Properties predicted by machine learning for materials that may not exist

ML-r2SCAN+rVV10 run on BiGaIn2YSbO10 [P-1], temperature: 300 finished: Tr(κ_L)/3 of the isotopically pure material at 300 K (BTE, r2SCAN functional) = 2.85 W/m-K
ML-r2SCAN+rVV10 with HSE06 band edges run on nickel monoaluminide (110)/ScAlN2(100) [wurtzite (11-20)] interface (remark: this method failed a lab check) finished: n-type Schottky barrier = 2.04 eV
ML-r²SCAN run on LaAu2Bi [R-3m], Bi and Au on each other's sites, charge: 0 finished: ΔE for site exchange of a nearby atom pair = 0.86 eV
ML-r2SCAN+rVV10 run on BeLi3CsSb2 [C2/c] finished: effective mass (holes) = 0.52 mₑ
ML-r²SCAN run on HfSi7O16 [Fmmm] finished: bulk elastic modulus = 174 GPa
ML-HSE run on Ra2MgB2O6 [C2/m] finished: predicted bandgap energy = 6.06 eV
an ML model of the study of a defect (r2SCAN, against HSE06's band edges) run on Zn3La2K3P5 [P222], Al_i (remark: further charges may be stable) finished: formation energy of the defect with the Fermi level at mid-gap, under growth conditions that favour it = 2.35 eV
ML-HSE run on HfBi2CaO6 [R3], Nb_Hf (remark: further charges may be stable) finished: charge-state transition level (+/0) referenced to the VBM = 3.19 eV
ML-r2SCAN with HSE06 band edges run on TiMg3CaN4 [I4_1/a], Li_Ca (remark: further charges may be stable) finished: charge-state transition level (0/-) referenced to the VBM = 0.47 eV
ML-r²SCAN run on TiRhZn2 [Pmmn] finished: plasma frequency ω_p = 3.68 eV
ML-r²SCAN run on ScOs4Al2 [Pnnm] finished: plasma frequency ω_p = 2.98 eV
ML-r²SCAN run on InPd6La(311) [Fm-3m] finished: E_vac − E_F = 3.80 eV
ML-r²SCAN run on platinum, dilute Te impurity finished: heat of solution ΔH_sol from the pure element = 0.65 eV
ML-r²SCAN run on Ho2Fe2Si2C [C2/m], (110) surface finished: specific surface energy = 1.99 J m⁻²
ML-r2SCAN and HSE06 run on IrScLaO6 [P-31c] finished: static relative permittivity = 24.3
ML-r2SCAN+rVV10 run on S11H12F2O4 [C2] finished: formation energy from the elements = -0.61 eV per atom
ML-r²SCAN run on Al4Sm2O9(100) [C2/m] (remark: 4f levels left out) finished: valence band maximum below the vacuum level = 5.89 eV
ML-r²SCAN run on MgZn2CdS4 [Pmn21], (120) surface finished: valence band maximum below the vacuum level = 6.44 eV
ML-r²SCAN run on SnCuNb(101) [Pnma] finished: specific surface energy = 1.42 J m⁻²
ML-r²SCAN run on Ga2Pt4Ag3 [C2/m] finished: plasma frequency ω_p = 5.86 eV
ML-r2SCAN with HSE06 band edges run on trichromium silicide/β-Ga2O3(100) interface (remark: this method failed a lab check) finished: n-type Schottky barrier = 0.34 eV
ML-r²SCAN run on Mo6RuLi11O24 [P1] finished: r2SCAN-calculated ε_inf = 4.01
ML-HSE run on Mg2YKS4 [P-3m1], S_Y (remark: further charges may be stable) finished: charge-state transition level (+/0) referenced to the VBM = 1.16 eV
ML-r2SCAN with HSE06's shift run on glassy 36HfO2·33TeO2·31ZrO2 (remark: a learned potential made the glass; this method failed a lab check) finished: predicted optical band gap (Tauc) = 4.07 eV